Surrogate-model predictions

With ML-r2SCAN+rVV10, we obtain for tetragonal Pt2Si(101) grown on tetragonal AgGaSe2(101) (remark: this method failed a lab check: work of separation) a work of separation W_sep of 1.2 J/m^2.